Ga2O3 (space group C2/m), N on O's site / an ML model of the study of a defect (r2SCAN, against HSE06's band edges) (remark: further charges may be stable) / defect formation energy (DFE) with E_F at the center of the band gap, under defect-favoring growth conditions 2.03 eV
Al2InGaP4 (space group P-1), Sb on Al's site, in the growth that favours it most / ML-r2SCAN+rVV10 with HSE06 band edges (remark: further charges may be stable) / defect formation energy with E_F halfway between the VBM and CBM 1.60 eV
ZnIr2S4 (space group C2/m), interstitial H / an ML model of the study of a defect (r2SCAN+rVV10, against HSE06's band edges) (remark: further charges may be stable) / defect formation energy (DFE) with E_F at the center of the band gap, under defect-favoring growth conditions 1.47 eV
Ga2S3 (space group No. 9), Si substituting for Ga, Δμ at the growth limit of lowest defect ΔH_f / ML-r2SCAN+rVV10 with HSE06 band edges (remark: further charges may be stable) / defect formation energy with E_F halfway between the VBM and CBM 0.67 eV
Ag2MgSiSe3S (space group No. 8), Al substituting for Mg, Δμ at the growth limit of lowest defect ΔH_f / ML-r2SCAN with HSE06 band edges (remark: further charges may be stable) / defect formation energy with E_F halfway between the VBM and CBM 0.81 eV
C4H6N14Ni (space group No. 2), Tm substituting for Ni / an ML model of the study of a defect (r2SCAN, against HSE06's band edges) (remark: further charges may be stable) / defect formation energy (DFE) with E_F at the center of the band gap, under defect-favoring growth conditions 2.56 eV
alpha-Li3BO3, F substituting for O, Δμ at the growth limit of lowest defect ΔH_f / ML-r2SCAN with HSE06 band edges (remark: further charges may be stable) / defect formation energy with E_F halfway between the VBM and CBM 1.20 eV
ordered Sb2Se2.625S0.375 (space group No. 2), Pd interstitial defect / an ML model of the study of a defect (r2SCAN+rVV10, against HSE06's band edges) (remark: further charges may be stable) / defect formation energy (DFE) with E_F at the center of the band gap, under defect-favoring growth conditions 0.89 eV
Sc2Si2O7 (space group P21/m), Si vacancy, in the growth that favours it most / ML-r2SCAN with HSE06 band edges (remark: further charges may be stable) / defect formation energy with E_F halfway between the VBM and CBM 5.08 eV
Pt2SnS6 (space group No. 12), Mn substituting for Sn, Δμ at the growth limit of lowest defect ΔH_f / ML-r2SCAN+rVV10 with HSE06 band edges (remark: further charges may be stable) / defect formation energy with E_F halfway between the VBM and CBM 0.18 eV
Sc3SiGe9N16 (space group No. 4), C substituting for N / an ML model of the study of a defect (r2SCAN+rVV10, against HSE06's band edges) (remark: further charges may be stable) / defect formation energy (DFE) with E_F at the center of the band gap, under defect-favoring growth conditions 1.49 eV
NiFe2O4 (space group Pma2), interstitial N, in the growth that favours it most / ML-r2SCAN with HSE06 band edges (remark: further charges may be stable) / defect formation energy with E_F halfway between the VBM and CBM 5.07 eV
Ba5In2Se8 (space group No. 63), Zn interstitial defect, Δμ at the growth limit of lowest defect ΔH_f / ML-r2SCAN with HSE06 band edges (remark: further charges may be stable) / defect formation energy with E_F halfway between the VBM and CBM 1.21 eV
Cd2(CrO4)(OH)2 (space group C2/c), O vacancy, in the growth that favours it most / ML-r2SCAN with HSE06 band edges (remark: further charges may be stable) / defect formation energy with E_F halfway between the VBM and CBM 0.94 eV
Ti(SeO3)2 (space group No. 14), Cl substituting for O, Δμ at the growth limit of lowest defect ΔH_f / ML-r2SCAN with HSE06 band edges (remark: further charges may be stable) / defect formation energy with E_F halfway between the VBM and CBM 1.06 eV
AgAlGeS4 (space group No. 82), S on the Ag site, Δμ at the growth limit of lowest defect ΔH_f / ML-r2SCAN with HSE06 band edges (remark: further charges may be stable) / defect formation energy with E_F halfway between the VBM and CBM 1.44 eV
Ba2YInSe5 (space group No. 36), Zr substituting for Y, Δμ at the growth limit of lowest defect ΔH_f / ML-r2SCAN+rVV10 with HSE06 band edges (remark: further charges may be stable) / defect formation energy with E_F halfway between the VBM and CBM -0.04 eV
MoSi2O7 (space group P21), interstitial H / an ML model of the study of a defect (r2SCAN, against HSE06's band edges) (remark: further charges may be stable) / defect formation energy (DFE) with E_F at the center of the band gap, under defect-favoring growth conditions -0.33 eV
Fe2O3 (space group No. 167), O self-interstitial, Δμ at the growth limit of lowest defect ΔH_f / ML-r2SCAN with HSE06 band edges (remark: further charges may be stable) / defect formation energy with E_F halfway between the VBM and CBM 3.40 eV
Ba3InSe4Br (space group I4/mcm), Ge on In's site, in the growth that favours it most / ML-r2SCAN+rVV10 with HSE06 band edges (remark: further charges may be stable) / defect formation energy with E_F halfway between the VBM and CBM 0.07 eV
NaPrS2 (space group No. 227), vanadium substituting for Pr, Δμ at the growth limit of lowest defect ΔH_f / ML-r2SCAN+rVV10 with HSE06 band edges (remark: further charges may be stable) / defect formation energy with E_F halfway between the VBM and CBM 0.98 eV
BAs (space group P63mc), C on As's site, in the growth that favours it most / ML-r2SCAN with HSE06 band edges (remark: further charges may be stable) / defect formation energy with E_F halfway between the VBM and CBM 1.40 eV
CoZn2GaSe4 (space group No. 121), Fe substituting for Co, Δμ at the growth limit of lowest defect ΔH_f / ML-r2SCAN with HSE06 band edges (remark: further charges may be stable) / defect formation energy with E_F halfway between the VBM and CBM 0.31 eV
PtSiS (space group No. 198), S on the Pt site, Δμ at the growth limit of lowest defect ΔH_f / ML-r2SCAN with HSE06 band edges (remark: further charges may be stable) / defect formation energy with E_F halfway between the VBM and CBM 2.74 eV